Neural-network predictions.

Formula & Symmetry & Theory & States at the Fermi level [per eV per atom] \\
\hline
AuW$_4$GaC$_2$ & Cmc2$_1$, No. 36 & ML-r²SCAN & 0.351 \\
MgO$_6$ & R-3m, No. 166 & ML-r²SCAN & 0.209 \\
Ti$_2$ZrGe & I-4, No. 82 & ML-r²SCAN & 0.77 \\
Be$_3$Ru$_2$Ge & Fmmm, No. 69 & ML-r²SCAN & 0.277 \\
Sn$_4$Zr$_8$CN$_3$ & P-3m1, No. 164 & ML-r²SCAN & 0.398 \\
ordered GaSiSn$_{0.5}$Ge$_{0.5}$Au & P4mm, No. 99 & ML-r²SCAN & 0.269 \\
Ga$_2$AlZr$_2$Ca$_{10}$Sr & R-3m, No. 166 & ML-r²SCAN & 0.554 \\
LaV2Ru5B2 & Cmmm & ML-r²SCAN & 0.507 \\
SnAl$_5$Sr$_5$ & P-6m2, No. 187 & ML-r²SCAN & 0.353 \\
Pd9PtBi2 & P4/mmm & ML-r²SCAN & 0.621 \\
GaZnPdNi & P4mm, No. 99 & ML-r²SCAN & 0.411 \\
La2O3AlP4 & P-4m2 & ML-r²SCAN & 0.172 \\
Ni$_3$Na$_5$F$_{12}$ & P-62m, No. 189 & ML-r2SCAN+U & 0.309 \\
NbV$_3$B$_4$ & Amm2, No. 38 & ML-r²SCAN & 0.333 \\
Mn$_2$FeTe$_6$ & P-31m, No. 162 & ML-r2SCAN+rVV10 & 0.431 \\
W$_3$Sn$_2$Ni$_{18}$Al & Imm2, No. 44 & ML-r²SCAN & 0.621 \\